Machine-learning estimates, not calculations

We ran ML-predicted r²SCAN+rVV10 on I4/mmm Ca4P2O(001) on F-43m TiPtSn(100) and found that its work of separation is 1.58 J/m².